Estimates for ideal, clean interfaces

PtCoO₂(112̄0) (delafossite structure)/Bi(0001) interface | estimated r2SCAN+rVV10 (remark: this method has passed no lab check, and failed one on pairs that react) | work of separation 1.2 J/m²
tetragonal InBi(001) on a cubic LaRu₂(100) substrate | estimated r2SCAN+rVV10 | work of separation 1.85 J/m²
fcc Cu(100) on a trigonal Ho₂O₂Se(011̄1) substrate | estimated r2SCAN+rVV10 (remark: this method failed a lab check: work of separation) | work of separation 1.35 J/m²
NaCl-type ThGe(100) on a cubic BaS(100) substrate | estimated r2SCAN+rVV10 (remark: this method failed a lab check: work of separation) | work of separation 0.54 J/m²
β-TeO₃(011̄2) on a rhombohedral InF₃(101̄1) substrate | estimated r2SCAN+rVV10 | work of separation 1.9 J/m²
fcc Al(100) on a perovskite PrScO₃(100) substrate | estimated r2SCAN+rVV10 (remark: this method failed a lab check: work of separation) | work of separation 1.39 J/m²
β′-TaRu(110) on a cubic LaSb(100) substrate | estimated r2SCAN+rVV10 | work of separation 2.3 J/m²
cubic Ba₃SnO(100) on an orthorhombic FeAl₃Si₂(001) substrate | estimated r2SCAN+rVV10 | work of separation 1.85 J/m²
P-3m1 Ag2F(10-10) on F-43m BeTe(110) | estimated r2SCAN+rVV10 (remark: this method failed a lab check: work of separation) | work of separation 1.78 J/m²
Pd-terminated PdCoO₂(0001) (delafossite structure)/Sn(100) interface | estimated r2SCAN+rVV10 (remark: this method has passed no lab check, and failed one on pairs that react) | work of separation 3.87 J/m²
Nb₂O₅(100) (B-type pentoxide structure)/CoAl(110) interface | estimated r2SCAN+rVV10 (remark: this method failed a lab check: a work of adhesion's change between two substrates) | work of separation 1.25 J/m²
Fd-3m ZnCr2O4(110) on Imma NiFe2O4(100) [spinel (110)] | estimated r2SCAN+rVV10 | work of separation 3.85 J/m²
Fd-3m ZrW2(110) on Fm-3m Cu(110) | estimated r2SCAN+rVV10 | work of separation 4.3 J/m²
hexagonal CdSe(112̄0) on a trigonal Tm₂O₂S(011̄1) substrate | estimated r2SCAN+rVV10 | work of separation 0.44 J/m²
hexagonal Tm(101̄1) on a cubic LaZn(110) substrate | estimated r2SCAN+rVV10 | work of separation 2.05 J/m²
Si₃N₄(0001) (α-silicon nitride structure)/Co(0001) interface | estimated r2SCAN+rVV10 (remark: this method failed its lab check) | work of separation 2.67 J/m²
hexagonal YCu₅(0001) on a tetragonal SnO₂(101) substrate | estimated r2SCAN+rVV10 (remark: this method failed a lab check: work of separation) | work of separation 2.8 J/m²
Bi(0001) on Nb-ended Nb2AlC(0001) (211 MAX structure) | estimated r2SCAN+rVV10 (remark: this method has passed no lab check, and failed one on pairs that react) | work of separation 2.13 J/m²
Pm-3m ZrRu(100) on I-42m Cu2ZnGeS4(001) | estimated r2SCAN+rVV10 (remark: this method failed a lab check: work of separation) | work of separation 3.01 J/m²
Fm-3m Ir(111) on P-6m2 InSe(0001) | estimated r2SCAN+rVV10 (remark: this method failed a lab check: work of separation) | work of separation 0.98 J/m²
B2 HoMg(110) on a cubic NaBr(100) substrate | estimated r2SCAN+rVV10 (remark: this method failed a lab check: work of separation) | work of separation 0.38 J/m²
rhombohedral LiPb(101̄1) on a cubic RuAl(100) substrate | estimated r2SCAN+rVV10 | work of separation 3.56 J/m²
I4/mmm Gd2BiO2(103) on P63/mcm Hf5Si3(10-11) | estimated r2SCAN+rVV10 | work of separation 2.28 J/m²
CsCl-type TlCl(110) on an orthorhombic SiS₂(010) substrate | estimated r2SCAN+rVV10 | work of separation 0.23 J/m²